Surrogate-model predictions

With ML-predicted HSE06, we obtain for a complex of substitutional boron on the hafnium sublattice and tantalum substituting for hafnium in Hf0.5Zr0.5O2 in hafnia's polar orthorhombic form, with Hf and Zr in alternate (001) planes (remark: shallow levels aren't counted) a ε(-4/-5) referenced to the valence band edge of 5.47 eV. With ML-predicted hybrid DFT (HSE06), we obtain for an aluminum vacancy neighboring the vanadium interstitial in sapphire (Al2O3) (remark: shallow levels aren't counted) a transition level above valence band (+1/0) of 1.78 eV. Calculations on a complex of Ti replacing an Y atom and a H_i interstitial in bixbyite Y2O3 with ML-estimated HSE06 (remark: shallow levels aren't counted) yield a transition level for 0/-1 relative to the VBM of 4.32 eV. With ML-HSE06, we obtain for the B_C substitutional defect adjacent to Au at a site normally held by C in 3C-SiC (remark: shallow levels aren't counted) a +1/0 thermodynamic level (from VBM) of 0.66 eV.